Task: estimate the ML-HSE06 result for C10H9BrV2O3 (space group P-1).
Answer: predicted band gap 3.09 eV

Q: What does an ML model of the study of adsorption in HSE06+D4 (starting from r2SCAN+rVV10's structures) give for the (0001) facet of cobalt gold telluride CoAu₂Te₅ (space group P3̄m1)?
A: The energy change on hydrogen adsorption using the HSE06 hybrid functional with Grimme's D4 dispersion is 0.26 eV.